Estimated by a model fitted to DFT

[ML-estimated r2SCAN+rVV10] Cu(111) (Fm3̄m) on a Hf₂N₂S(011̄1) (P3̄m1) substrate (remark: this method failed a lab check: work of separation): W_sep = 1.5 J m-2
[ML-estimated r2SCAN+rVV10] P-3m1 Ti2O(10-10) on Pna21 BeSiN2(010) (remark: this method failed a lab check: work of separation): W_sep = 3.35 J m-2
[ML-estimated r2SCAN+rVV10] TaO₂(100) (P4₂/mnm) on a CuGaO₂(112̄0) (R3̄m) substrate (remark: this method failed a lab check: work of separation): W_sep = 1.77 J m-2
[ML-estimated r2SCAN+rVV10] TaN(100) (Fm3̄m) on a ThRh₃(100) (Pm3̄m) substrate: W_sep = 4.14 J m-2
[ML-estimated r2SCAN+rVV10] Cmcm ScGe(111) on Pm-3m TlCl(110) (remark: this method failed a lab check: work of separation): W_sep = 0.82 J m-2
[ML-estimated r2SCAN+rVV10] Ga₂O₃(100) (C2/m) on a BiGaO₃(010) (Pcca) substrate: W_sep = 0.33 J m-2
[ML-estimated r2SCAN+rVV10] YbHg(110) (Pm3̄m) on a ScB₂(101̄1) (P6/mmm) substrate: W_sep = 2.21 J m-2
[ML-estimated r2SCAN+rVV10] YSi₂(101) (I4₁/amd) on a Rb₂S₃(010) (Cmc2₁) substrate (remark: this method failed a lab check: work of separation): W_sep = 1.76 J m-2